Surrogate-model predictions

ML-predicted HSE06 predicts that substitutional Se on the O site and one C atom in place of a host O atom on neighbouring sites in bixbyite In2O3 (Ia-3) has a complex binding energy for total charge +6 of 0.36 eV.
ML-HSE06 gives interstitial Cu beside Cd in place of one Hf atom in monoclinic HfO2 (remark: shallow levels aren't counted) a transition level above valence band (+1/0) of 1.12 eV.
ML-estimated HSE06 gives nitrogen substituting for oxygen next to sulfur replacing an oxygen atom in HfZrO4 (Pc) (an ordered alloy) (remark: shallow levels aren't counted) a transition level for +7/+5 relative to the VBM of 1.08 eV.
ML-estimated HSE06 gives the nearest-neighbour configuration of a single Mn atom replacing Si and a vacancy on the Si sublattice in 4H-SiC (remark: shallow levels aren't counted) a -2/-3 ionization level above the VBM of 2.67 eV.
ML-estimated HSE06 predicts that F in place of one N atom next to interstitial Na in hexagonal GaN (remark: shallow levels aren't counted) has a ε(+3/+1) above the valence band maximum of 1.96 eV.
ML-predicted r2SCAN gives the 0 state of W in interstitial configuration in GaAs (zinc-blende) a kinetic barrier to long-range diffusion of 1.19 eV.
surrogate r2SCAN predicts that Ru_i in charge state +3 in wurtzite ZnO has a migration barrier of 1.31 eV.
ML-estimated HSE06 gives the P interstitial directly beside Ga substituting for In in zinc-blende InP a binding energy of the complex formed via Ga_In(0) + P_i(+1) → Ga_In–P_i(+1) of 0.43 eV.
ML-predicted HSE06 predicts that the Y_Ga-O_i complex in β-Ga2O3 (C2/m) has a binding energy (positive if they attract) (Y_Ga(0) + O_i(0) → Y_Ga–O_i(0)) of 0.42 eV.
ML-predicted HSE06 predicts that Br on the O sublattice with the Li interstitial as its nearest neighbour in α-quartz SiO2 has a fixed-charge binding energy (q = 0) of 1.85 eV.
surrogate HSE06 gives the Cu interstitial paired with the Cr_i defect at nearest-neighbour distance in diamond (C) a charge-neutral pair binding energy of 2.96 eV.
ML-predicted r2SCAN predicts that Nb substituting B and migrating via a B vacancy, q = -1 in cubic BN has a migration enthalpy of 3.8 eV.
surrogate r2SCAN predicts that the Ge interstitial carrying total charge +2 in ZnS (F-43m) (zinc-blende) has a migration barrier of 1.01 eV.
surrogate HSE06 predicts that a Nb atom occupying a Zn site next to a Ga vacancy in crystalline InGaZnO4, with Ga and Zn ordered in rows has a binding energy (Fermi level at the conduction band's bottom) of 2.33 eV.
ML-estimated HSE06 gives I on O's site next to a vacancy of Al in corundum (Al2O3) (remark: shallow levels aren't counted) a transition level above valence band (+4/+2) of 0.53 eV.
surrogate HSE06 predicts that the Ge_Si-Be_i pair in silicon has a Fermi-level-dependent binding energy at mid-gap of 0.09 eV.